Surrogate-model predictions

With ML-r2SCAN+rVV10, we obtain for tetragonal MoSi₂ (101) with an orthorhombic HfTe₅ (010) overlayer a separation work of 0.7 J m-2.
With ML-r2SCAN+rVV10, we obtain for Fm-3m TiN(100) on C2/m AlNbO4(110) (remark: this method failed a lab check: work of separation) a separation work of 1.2 J m-2.